Surrogate-model predictions

With ML-estimated HSE, we obtain for Cl(C)-Si(i) in 4H-silicon carbide [P63mc, no. 186] (remark: shallow levels aren't counted) a (1+/0) defect level above the top of the valence band of 2.58 eV. Calculations on a defect pair of a scandium atom occupying a hafnium lattice site and vanadium in an interstitial position in ferroelectric orthorhombic hafnium oxide with ML-estimated HSE (remark: shallow levels aren't counted) yield a (1+/0) defect level above the top of the valence band of 3.52 eV. Calculations on As(Ga)-Si(Ga) in GaN (gallium nitride) with ML-predicted HSE yield an E_bind for As(Ga)^{0} + Si(Ga)^{1+} ⇌ (As(Ga)-Si(Ga))^{1+} (energy released on pairing) of 0.24 eV. With estimated HSE, we obtain for Al on Si's site next to interstitial Na in diamond cubic Si [Fd-3m] an E_bind for Al(Si)^{1-} + Na(i)^{1+} ⇌ (Al(Si)-Na(i))^{0} (energy released on pairing) of 0.57 eV. With ML-predicted r²SCAN, we obtain for vacancy-mediated tin diffusion on the zinc sublattice in ZnSe (zinc selenide) (neutral charge state) a migration barrier of 1.64 eV. Calculations on As(N)-Va(N) in AlN (aluminum nitride) with surrogate HSE yield an E_bind for As(N)^{1+} + Va(N)^{2+} ⇌ (As(N)-Va(N))^{3+} (energy released on pairing) of 0.44 eV. Calculations on diffusion of interstitial ruthenium in GaSb (gallium antimonide) (4+ charge state) with surrogate HSE yield a migration barrier of 1.44 eV. Calculations on Si(Al)-Zn(Al) in theta-alumina with ML-HSE yield an E_bind for Si(Al)^{1-} + Zn(Al)^{1-} ⇌ (Si(Al)-Zn(Al))^{2-} (energy released on pairing) of -0.09 eV.